Surrogate-model predictions

- film of Pnnm Pd2B(010) on C2/m Ni3Sn4(100): estimated r2SCAN+rVV10 work of separation 2.82 J/m²
- film of R-3 CaPdF6(01-12) on P31c Si3N4(10-10): estimated r2SCAN+rVV10 work of separation 2.14 J/m²
- Li(110) on Sr-ended SrSnO3(010) (orthorhombic perovskite structure): estimated r2SCAN+rVV10 (remark: this method failed a lab check: a work of adhesion's change between two substrates) work of separation 1.09 J/m²
- Fm-3m Ca(111) on Fm-3m SrTe(100): estimated r2SCAN+rVV10 (remark: this method failed a lab check: work of separation) work of separation 0.6 J/m²
- film of P6_3mc GaN(11-20) on R-3 CaPtF6(01-12): estimated r2SCAN+rVV10 work of separation 1 J/m²
- film of Fm-3m CaO(100) on Pna2_1 ZnSiN2(100): estimated r2SCAN+rVV10 work of separation 1.2 J/m²
- film of I4/mmm MoSi2(001) on Fm-3m CeO2(110): estimated r2SCAN+rVV10 (remark: this method failed a lab check: work of separation) work of separation 1.79 J/m²
- film of Pm-3m HoHg(111) on Fm-3m Ir(100): estimated r2SCAN+rVV10 work of separation 4.44 J/m²
- Ibam V6Si5(010) on Fm-3m ThN(100): estimated r2SCAN+rVV10 work of separation 2.45 J/m²
- film of P6/mmm NdGa2(0001) on I222 Ag2BaSnSe4(010): estimated r2SCAN+rVV10 (remark: this method failed a lab check: work of separation) work of separation 2.35 J/m²
- Pnma TiSi(210) on Cmcm BaPd(010): estimated r2SCAN+rVV10 work of separation 1.33 J/m²
- film of Pm-3m YPd3(110) on Fm-3m Pt(100): estimated r2SCAN+rVV10 work of separation 3.93 J/m²